Approximate values from a learned model for known or invented materials

Calculations on Ni replacing Mg (Ni_Mg) in Mg3PbI8 [No. 166] with an ML model of the study of a defect (r2SCAN, against HSE06's band edges) (remark: further charges may be stable) yield a ΔEf of the defect at midgap under optimal growth conditions for its formation of 0.5 eV. With ML-r2SCAN with HSE06 band edges, we obtain for a Sb self-interstitial (Sb_i) in trirutile zinc antimonate (in the growth that favours it most) (remark: further charges may be stable) a formation energy (EF = Eg/2) of 0.7 eV. With ML-r2SCAN+rVV10 with HSE06 band edges, we obtain for Br replacing Se (Br_Se) in magnesium indium selenide (MgIn2Se4) [No. 70] (in the growth that favours it most) (remark: further charges may be stable) a formation energy (EF = Eg/2) of 0.2 eV. With an ML model of the study of a defect (r2SCAN, against HSE06's band edges, with one trapped carrier's self-interaction removed), we obtain for La on Ba's site in BaO2 [I4/mmm] (remark: further charges may be stable) a ΔEf of the defect at midgap under optimal growth conditions for its formation of 0.0 eV. Calculations on antisite S on the Y sublattice (S_Y) in YGaS3 [No. 11] (in the growth that favours it most) with ML-r2SCAN+rVV10 with HSE06 band edges (remark: further charges may be stable) yield a formation energy (EF = Eg/2) of 1.5 eV. With ML-r2SCAN with HSE06 band edges, we obtain for Cr replacing Cu (Cr_Cu) in CZGeS (Cu2ZnGeS4) [No. 31] (in the growth that favours it most) (remark: further charges may be stable) a formation energy (EF = Eg/2) of 1.7 eV. With ML-r2SCAN+rVV10 with HSE06 band edges, we obtain for Sc on Li's site in LiSrYS3 [C2/m] (in the growth that favours it most) (remark: further charges may be stable) a formation energy (EF = Eg/2) of -1.7 eV. Calculations on N on Te's site in AgAlTe2 [I-42d] (in the growth that favours it most) with ML-r2SCAN with HSE06 band edges (remark: further charges may be stable) yield a formation energy (EF = Eg/2) of 2.6 eV. With ML-r2SCAN with HSE06 band edges, we obtain for Ir on Ti's site in Sm2Ti2O5S2 [I4/mmm] (in the growth that favours it most) (remark: further charges may be stable) a formation energy (EF = Eg/2) of 1.3 eV. Calculations on Ba on Sb's site in RhSbS3 [Pnma] (in the growth that favours it most) with ML-r2SCAN with HSE06 band edges (remark: further charges may be stable) yield a formation energy (EF = Eg/2) of 1.1 eV. Calculations on a Cl interstitial (Cl_i) in lutetium hafnate (Lu2Hf2O7) [No. 12] with an ML model of the study of a defect (r2SCAN, against HSE06's band edges) (remark: further charges may be stable) yield a ΔEf of the defect at midgap under optimal growth conditions for its formation of 1.4 eV. With ML-r2SCAN+rVV10 with HSE06 band edges, we obtain for K replacing Ra (K_Ra) in GeRaS3 [No. 62] (in the growth that favours it most) (remark: further charges may be stable) a formation energy (EF = Eg/2) of 0.0 eV.